Surrogate-model predictions

At the ML-predicted r2SCAN+rVV10 level, NiS (11-20) (R3m) with a Ni3B (011) (Pnma) overlayer shows a work of separation of 2.5 J/m².

At the ML-predicted r2SCAN+rVV10 level, AgMg(110) on TiO2(101) (anatase structure) (remark: this method failed a lab check: a work of adhesion's change between two substrates) shows a work of separation of 1 J/m².